Estimates, from a fitted model

Each compound, then its ML-estimated formation enthalpy [eV/atom]
Bi2O6S (Ccce) is -1.44
CrV₃S₉ is -0.86
SnGe₂S₆ is -0.47
chromium diarsenide (CrAs₂) is -0.22
Ge₀.₇₆Sn₀.₂₄O₂ (P4₂/mnm) is -1.98
SmCo₀.₉₅Fe₀.₀₅O₂.₉₈₅ is -2.61
Nd₀.₅Sm₀.₅CoO₂.₉₈₂ is -2.58
LaAlS₃ is -1.94
Zn₄Au is -0.16
CsCeF4 is -3.94
LiFeF₄ (P3₁21) is -2.76
CuPb is 0.04
thallium(III) selenide (Tl₂Se₃) is -0.23
BaRu₂ is 0.17
GdCoO₃ is -2.59
Rh₂WO₆ is -1.49
Zn₁.₂Cu₀.₈TiO₄ is -2.24
Mn₃Ga₂(GeO₄)₃ (Ia3̄d) is -2.12
TlPt2Se3 is -0.39
La₂MnO₄ is -3.27
platinum triiodide (PtI₃) is -0.22
Mo₂.₀₆S₂.₇O₀.₃ is -0.85
Sm₁₀Te₁₉ is -1.43
TiNiH₃ is -0.33